Surrogate-model predictions

Compound, Theory, Remark, Work of separation (WoS) [J/m2]
Al(100) on top of Ba2PCl(10-14), estimated r2SCAN+rVV10, this method failed a lab check: work of separation, 0.88
ZrNi3(10-11) on top of TiS3(10-1), estimated r2SCAN+rVV10, this method failed a lab check: work of separation, 3.09
NiMnSb(100) on top of MgGeP2(001), estimated r2SCAN+rVV10, this method failed a lab check: work of separation, 2.72
Nb3B2(100) on top of Ba5Sb4(100), estimated r2SCAN+rVV10, this method failed a lab check: work of separation, 2.04
Ta2Te3(20-1) on top of MgF2(101), estimated r2SCAN+rVV10, this method failed a lab check: work of separation, 0.25
hexagonal NbN(10-12) on top of Cs(100), estimated r2SCAN+rVV10, -, 0.99
Ta(100) on top of NbFeSb(110), estimated r2SCAN+rVV10, this method failed a lab check: work of separation, 3.42
TbMg(111) on top of YAlO3(110), estimated r2SCAN+rVV10, this method failed a lab check: work of separation, 1.98
Co2MnSn(111) on top of CaAgAs(10-10), estimated r2SCAN+rVV10, this method failed a lab check: work of separation, 3
R-3c Ba3W2O9(01-12) on Cmc21 BaMgF4(010), estimated r2SCAN+rVV10, -, 0.67
Cr3C(010) on top of LuMg(100), estimated r2SCAN+rVV10, -, 3.92
P-3m1 Sm2O2Se(01-11) on Fd-3m Si(100), estimated r2SCAN+rVV10, -, 1.36
P42/nmc HfO2(001) on R-3m NaLuS2(10-14), estimated r2SCAN+rVV10, -, 0.68
CoGe2(201) on top of FePt(001), estimated r2SCAN+rVV10, -, 3.82
GdTaO4(010) on top of YF3(101), estimated r2SCAN+rVV10, -, 0.89
TiTc(110) on top of Nb3Te4(10-10), estimated r2SCAN+rVV10, -, 2.12